Estimated by a model fitted to DFT

- β-Si3N4, defect pair of interstitial vanadium and interstitial lithium: surrogate HSE06 binding energy (positive if they attract) (Li_i(+1) + vanadium_i(+2) → Li_i–vanadium_i(+3)) -1.06 eV
- alpha-Al2O3, defect pair of aluminum-site copper and aluminum-site calcium: ML-predicted HSE06 binding energy (positive if they attract) (Fermi level at the conduction band's bottom) -0.67 eV
- periclase (MgO), defect pair of interstitial vanadium and interstitial sodium: estimated HSE06 (remark: shallow levels aren't counted) transition level above valence band (+2/+1) 5.08 eV
- CaF2 in Fm-3m, Ga on Ca's site next to S on F's site: estimated HSE06 binding energy (positive if they attract) (Ga_Ca(+1) + S_F(+3) → Ga_Ca–S_F(+4)) 0.18 eV
- quartz (SiO2) in P3221, defect pair of silicon-site lutetium and silicon-site cadmium: estimated HSE06 (remark: shallow levels aren't counted) transition level above valence band (-1/-2) 3.13 eV
- zinc-blende BN, defect pair of boron-site yttrium and boron-site tin: ML-HSE06 binding energy (positive if they attract) (Fermi level at the conduction band's bottom) 0.66 eV
- rhombohedral YOF, diffusion of interstitial sulfur, q=+2: ML-predicted HSE06 migration barrier 1.51 eV
- wurtzite GaN, gallium-vacancy-assisted migration of gallium-site rhenium, q=-3: estimated r²SCAN migration barrier 2.47 eV